Predictions of a model fitted to DFT for materials that may not exist:

Crystal & Space group & Theory & K$_0$ [GPa] \\
\hline
V$_2$Al$_2$Ga$_9$ & Imm2, #44 & ML-r²SCAN & 93 \\
EuZn$_9$Ge$_3$Rh$_8$ & R3m, #160 & ML-r²SCAN & 148 \\
SrPt3In2 & P6/mmm & ML-r²SCAN & 120 \\
ordered SbTe$_{0.5}$Se$_{1.5}$ & P1, #1 & ML-r²SCAN+rVV10 & 20.9 \\
Y$_5$Mg$_3$ & P-31m, #162 & ML-r²SCAN & 40.6 \\
ordered Ta$_{0.5}$Nb$_{0.5}$N & P6$_3$/mmc, #194 & ML-r²SCAN & 352 \\
Rh$_2$CoGa & P4/mmm, #123 & ML-r²SCAN & 217 \\
LaMgSi & I4/mmm & ML-r²SCAN & 60 \\